{"compound": "monoclinic TiNbSe₄", "space_group": "C2/m", "method": "ML-r2SCAN+rVV10", "reflectance (450 nm) [%]": 26.8}